Surrogate-model predictions

compound, functional, remark, result
film of Sc2S3(001) on tetragonal GeO2(100), ML-r2SCAN+rVV10, -, separation work 0.54 J m⁻²
film of Co2AlSi2(01-11) on KNiF3(100), ML-r2SCAN+rVV10, this method failed a lab check: work of separation, separation work 1.02 J m⁻²
film of Pb(110) on RbErO2(10-14), ML-r2SCAN+rVV10, this method failed a lab check: work of separation, separation work 0.58 J m⁻²
film of ScPd3(100) on Zr(0001), ML-r2SCAN+rVV10, -, separation work 4.59 J m⁻²
film of Fe3Al(100) on PbBrF(001), ML-r2SCAN+rVV10, this method failed a lab check: work of separation, separation work 0.83 J m⁻²
film of TmIn3(100) on MgPd(100), ML-r2SCAN+rVV10, -, separation work 3.15 J m⁻²
P6/mmm SrAg5(10-10) on Pm-3m LaZn(110), ML-r2SCAN+rVV10, -, separation work 1.85 J m⁻²
C40-structured TaSi2(11−21) with a V(110) overlayer, ML-r2SCAN+rVV10, "this method has passed no lab check, and failed one on pairs that react", ideal work of separation (W_sep) 4.7 J m⁻²
film of SiC(111)B (F-43m) on MnPS3(001), ML-r2SCAN+rVV10, -, separation work 0.77 J m⁻²
film of Li2Se(110) on Si2CN4(100), ML-r2SCAN+rVV10, -, separation work 0.81 J m⁻²
film of Sr2SnS4(010) on InP(110), ML-r2SCAN+rVV10, -, separation work 0.66 J m⁻²
W(110) on PdCoO2(01−11) (delafossite structure), ML-r2SCAN+rVV10, "this method has passed no lab check, and failed one on pairs that react", ideal work of separation (W_sep) 3.7 J m⁻²
film of hexagonal Co(0001) on TbZn(110), ML-r2SCAN+rVV10, -, separation work 3.38 J m⁻²
Pt-terminated delafossite-structured PtCoO2(0001) with a TiN(001) overlayer, ML-r2SCAN+rVV10, "this method has passed no lab check, and failed one on pairs that react", ideal work of separation (W_sep) 3.89 J m⁻²
film of AgAlS2(101) on BaSnO3(100), ML-r2SCAN+rVV10, -, separation work 1.48 J m⁻²
film of LiCl(100) on ScAlN2(100) [wurtzite (11-20)], ML-r2SCAN+rVV10, -, separation work 0.66 J m⁻²
film of Ti3Se4(10-10) on PtTe(0001), ML-r2SCAN+rVV10, -, separation work 1.06 J m⁻²
film of Zr5Te4(110) on LaRu2(100), ML-r2SCAN+rVV10, -, separation work 1.85 J m⁻²
film of NaTlO2(10-14) on SiO2(100) (P41212), ML-r2SCAN+rVV10, -, separation work 2.04 J m⁻²
Fm-3m ZrB12(100) on R-3m B6O(01-12), ML-r2SCAN+rVV10, this method failed a lab check: work of separation, separation work 4.23 J m⁻²
film of FeSn(10-10) on Ta5Ge3(110), ML-r2SCAN+rVV10, -, separation work 3.01 J m⁻²
film of ThTe(110) on Ca3WO6(001), ML-r2SCAN+rVV10, this method failed a lab check: work of separation, separation work 1.8 J m⁻²
Pb(111) on PdCoO2(01−12) (delafossite structure), ML-r2SCAN+rVV10, "this method has passed no lab check, and failed one on pairs that react", ideal work of separation (W_sep) 1.24 J m⁻²
film of Pd4S(001) on Cu(110), ML-r2SCAN+rVV10, -, separation work 3.6 J m⁻²